These calculated values have been blurred a little, so none is exact.

Approximate HSE puts the top of the highest hop in which the guest moves for Al migration by the vacancy mechanism in SiC (F-43m, 3C, on Si's site, paired with a vacancy of Si, charge -1) (remark: The program warned of excitonic_instability at the lowest form or on the highest hop, so an electronic state may not be the lowest; At the highest saddle the closed shell isn't the lowest electronic state; If the spin changes on the way, to 2 unpaired electrons, the barrier in r2SCAN could be as low as 4.79 eV; If the spin changes on the way, to 2 unpaired electrons, the barrier in HSE06 could be as low as 5.42 eV) at about 6.2 eV.
At the approximate HSE level, the binding energy (positive if they attract) (Cl_O(+1) + In_Zn(+1) → Cl_O–In_Zn(+2)) for the Cl–In complex (Cl_O–In_Zn) in zincite (zinc oxide) is -0.71 eV.
Approximate r²SCAN upper bound on the migration barrier (in all three dimensions) for interstitial Zn diffusion in La2O3 (lanthana) (P-3m1, hexagonal, q = +2) (remark: The lowest form's or the saddle's largest moves, in the smaller cell and then in HSE06, add up to over 0.8 Å, so HSE06's value is less sure): 1.9 eV.
What does approximate HSE give for the binding energy (positive if they attract) (Fermi level at the valence band's top) of the C–Hf complex (C_Al–Hf_Al) in α-aluminum oxide? about 0.04 eV.
If you need the segregation energy at the deepest site for silicon in hexagonal close-packed cobalt at 850 K, approximate r²SCAN gives 0.1 eV.
Result for Ge/In0.0625Al0.1875Ga0.75As0.75P0.25 on Ge(110), approximate HSE06 + spin-orbit coupling level, hole barrier from the first layer into the second: 0.76 eV.
With exchange and correlation described by approximate HSE06 + spin-orbit coupling, the segregation energy from the bulk for Ga substituting for Si in atomic plane 2 of the interface between amorphous Ni0.50(Si,Ge)0.50 and Si0.5Ge0.5 (site 2, coordinated by 2 Ge and 2 Si, sample 1) is about -0.63 eV.
When B in the Rh matrix (T = 700 K) is treated with approximate r²SCAN, the segregation energy at the deepest site is -1.37 eV.
For the metastable transition level below conduction band (-1/-2) for the Mg–Y complex (Mg_Hf–Y_Hf) in HfZrO4 (HZO) (Pc, ordered arrangement of the alloy atoms) (remark: Mg_Hf–Y_Hf can rearrange into a lower defect), the approximate HSE value is about 3.8 eV.
Approximate HSE segregation energy (from the interior of Ge) for interstitial H at the Ge/Si(110) interface (sheet concentration of 1.59×10¹⁴ atoms/cm²): 0.11 eV.
The approximate r²SCAN+rVV10 with HSE06 band edges value of the electron barrier for trigonal GeO2(10-10) covered by NbSi2(0001) (remark: this method failed a lab check: a barrier's change between two metals on one substrate) is 1.55 eV.
The approximate r²SCAN with hybrid band edges hole barrier for amorphous Nd0.8Ti0.2O1.6 on Si (remark: a learned potential made the glass; this method failed its lab check; 4f levels left out) is about 2.2 eV.
